ML estimates for possibly hypothetical materials (not calculations)

[ML-r2SCAN with HSE06 band edges] wakefieldite (YVO4), boron at the oxygen position (B_{O}) (remark: further charges may be stable): (+/0) donor level above the valence band = 3.14 eV
[ML-HSE06] amorphous As40Te47Se13 (remark: a learned potential made the glass): predicted gap without tail states = 1.45 eV
[ML-r2SCAN] NaEuOsH6 (space group F-43m): rigidity modulus = 31.3 GPa
[ML-r2SCAN+U+rVV10] RbSnBrCl2 (space group C2/m): effective mass of electrons = 0.58 m0
[ML-r2SCAN+rVV10] Ga9Sb7Se9 (space group R3), (01-12) surface: ionization potential (IP) = 5.27 eV
[ML-r2SCAN+rVV10] Hf5Sc5SbTe6S4 (space group P-4): bulk modulus B0 = 88 GPa
[ML-r2SCAN] Cs3KSb3Te8Au (10-1) surface (space group P21/m): surface energy σ = 0.14 J m-2
[ML-r2SCAN+rVV10 with HSE06 band edges] single-layer MoSe2/Ti3C2Cl2 (remark: this method failed a lab check): ΦBn = 0.82 eV
[ML-HSE06] IrPtB (space group Pmn21): predicted energy band gap = 0.00 eV
[ML-r2SCAN+rVV10 with HSE06 band edges] ErMg(111) (Pm-3m) on a CuGaO2(01-12) (R-3m) substrate (remark: this method failed a lab check; 4f levels left out): ΦBn = 0.53 eV
[ML-HSE06] Cs2Ce2Pm2Ge2S9 (space group C2): effective mass of electrons = 4.7 m0
[ML-r2SCAN+rVV10] Cd(0001) on WB(112) (α-MoB structure) (remark: this method failed a lab check): reversible work per unit area to separate the interface into two free surfaces = 1.67 J m-2
[ML-r2SCAN with HSE06 band edges] HfO2 (space group Pnma), fluorine at the oxygen position (F_{O}) (remark: further charges may be stable): (+/0) donor level above the valence band = 4.91 eV
[ML-r2SCAN] Hf12B4Se7S (space group P-43m): electrical resistivity at 300 K = 37.4 μΩ-cm
[an ML model of the study of adsorption in HSE06+D4 (starting from r2SCAN+rVV10's structures)] Y5GeSe4 (112) surface (space group I4/m): adsorption energy of hydrogen from HSE06 with the D4 dispersion correction = -0.05 eV
[ML-r2SCAN] non-crystalline Ni87Si8B5 (remark: a learned potential made the glass; the modulus is about 15% above a fully relaxed glass's): Young's modulus E = 126 GPa
[ML-HSE06] SrMg5Br12 (space group P3): high-frequency dielectric constant = 3.25
[ML-HSE06] BaSb2O6 (space group P-31m), barium interstitial (Ba_{i}) (remark: further charges may be stable): (+/0) donor level above the valence band = 4.55 eV
[ML-r2SCAN] Y2Mo3O12 (100) surface (space group Pbcn): ionization potential (IP) = 8.17 eV
[ML-r2SCAN] La0.48Si0.47Ti0.05O1.41N0.23 glass (remark: a learned potential made the glass): energy of formation = -3.09 eV per atom
[ML-r2SCAN+rVV10] Nb3IrS8 bilayer (remark: this method failed a lab check): energy per unit area required to separate the layers = 0.354 J m-2
[ML-r2SCAN+rVV10] InSnBrCl2 (space group P1): effective mass of electrons = 0.75 m0
[ML-PBEsol] KGe2(VO4)3 (space group R-3): bulk modulus B0 = 49.3 GPa
[ML-r2SCAN+rVV10 with HSE06 band edges] P4/nmm ZrS(001) on Pnma YFeO3(110) (remark: this method failed a lab check): ΦBn = 0.76 eV